Machine-learning estimates, not calculations

ZnO [P63mc], Nb hopping via vacancies, wurtzite, on Zn's site, paired with a vacancy of Zn, charge +1 by ML-estimated HSE06 → migration energy 1.99 eV
α-Al2O3, Hf_Al-W_Al complex by estimated HSE06 → binding energy of the +2 complex -0.12 eV
wurtzite GaN [P63mc], substitutional Sn on the Ga sublattice next to a N_i interstitial by ML-predicted HSE06 (remark: shallow levels aren't counted) → +1/0 level below the conduction band minimum 1.41 eV
m-ZrO2, nearest-neighbor pair of a Ta_Zr substitution and an arsenic atom occupying an oxygen site by ML-HSE06 (remark: shallow levels aren't counted) → E_C − ε(+4/+3) 3.3 eV
quartz-type GeO2, vacant germanium site beside a tin atom occupying a germanium site by surrogate HSE06 → binding energy (positive if they attract) (Sn_Ge(+1) + v_Ge(0) → Sn_Ge–v_Ge(+1)) 1.81 eV
β-Ga2O3, complex of Ca at a Ga site and Si substituting for Ga by ML-estimated HSE06 → complex binding energy for total charge 0 0.56 eV
bulk 2H-MoS2, P substituting for Mo immediately neighbouring the Fe interstitial by estimated HSE06 → Fermi-level-dependent binding energy at the conduction band's bottom 0.7 eV
rock-salt MgO, B_Mg-Be_Mg complex by ML-HSE06 → binding energy of the 0 complex 1.26 eV
polar orthorhombic HfO2, vacancy of O next to interstitial Be by estimated HSE06 (remark: shallow levels aren't counted) → transition level for +2/0 relative to the VBM 4.52 eV
diamond cubic Si [Fd-3m], C atom occupying a Si site next to Sc substituting for Si by estimated HSE06 → complex binding energy, C_Si(0) + Sc_Si(-1) → C_Si–Sc_Si(-1) 0.87 eV
rutile SnO2, mobile interstitial Cu, q = +3 by estimated HSE06 → rate-limiting migration barrier 0.54 eV
zinc-blende GaP, Cd_Ga-Cl_P complex by estimated HSE06 → defect-pair binding energy for Cd_Ga(-1) + Cl_P(+2) → Cd_Ga–Cl_P(+1) 1.2 eV
bulk 2H-WS2, Sb_W substitution beside As at a W site by ML-predicted HSE06 → charge-neutral pair binding energy 0 eV
α-quartz SiO2, silver replacing a silicon atom next to a beryllium interstitial by ML-estimated HSE06 (remark: shallow levels aren't counted) → energy of the -1/-3 transition above the valence band top 6.4 eV
rutile TiO2, aluminum replacing a titanium atom paired with tin replacing a titanium atom by surrogate HSE06 (remark: shallow levels aren't counted) → transition level above valence band (+1/-1) 0.36 eV
zinc-blende GaAs [F-43m], complex of selenium at an arsenic site and interstitial chlorine by ML-HSE06 → binding energy associated with Se_As(+1) + Cl_i(-1) → Se_As–Cl_i(0) 0.6 eV
hexagonal La2O3, substitutional zirconium on the lanthanum sublattice beside cadmium replacing a lanthanum atom by ML-HSE06 (remark: shallow levels aren't counted) → 0/-2 level, VBM-referenced 4.84 eV
Ge-I, Zn on Ge's site next to a vacancy of Ge by ML-predicted HSE06 → energy gain upon Zn_Ge(-2) + v_Ge(-1) → Zn_Ge–v_Ge(-3) 0.52 eV
bulk 2H-WSe2, single W vacancy paired with Se at a site normally held by W at nearest-neighbour distance by estimated HSE06 (remark: shallow levels aren't counted) → ε(-2/-3) referenced to the valence band edge 1.37 eV
cubic Sc2O3, Ti_Sc-V_Sc complex by surrogate HSE06 (remark: shallow levels aren't counted) → transition level below conduction band (+1/-2) 4.14 eV
zincblende ZnS, migration of the vanadium interstitial, q=+1 by ML-r²SCAN → migration barrier 1.05 eV
4H-SiC, nearest-neighbour configuration of K at an interstitial site and the Mg-on-Si substitution by surrogate HSE06 → energy released by the reaction Mg_Si(-1) + K_i(+1) → Mg_Si–K_i(0) 1 eV
BAs [F-43m], Ni migration by the interstitial mechanism, zinc-blende, charge +1 by estimated r2SCAN → migration barrier 1.27 eV
HfZrO4 [Pc], substitutional Sr on the Hf sublattice paired with Ti replacing a Hf atom, an ordered alloy by ML-HSE06 → binding energy (Fermi level at the conduction band's bottom) -0.52 eV
B3 AlAs, S in place of one As atom beside a Lu atom occupying an Al site by ML-HSE06 (remark: shallow levels aren't counted) → thermodynamic charge transition level (+1/0) from the valence band 2.02 eV
w-AlN, nearest-neighbour configuration of Zn at a site normally held by Al and the Si_Al substitutional defect by estimated HSE06 (remark: shallow levels aren't counted) → +1/0 level, VBM-referenced 0.41 eV
cubic Y2O3, one Hf atom in place of a host Y atom in the first coordination shell of As occupying one Y site by ML-predicted HSE06 (remark: shallow levels aren't counted) → transition level above valence band (-2/-3) 5.13 eV
zinc-blende GaSb, one Sn atom in place of a host Ga atom immediately neighbouring Sn substituting for Ga by ML-estimated HSE06 → pair binding energy (Sn_Ga(+1) + Sn_Ga(+1) → Sn_Ga–Sn_Ga(+2)) -0.23 eV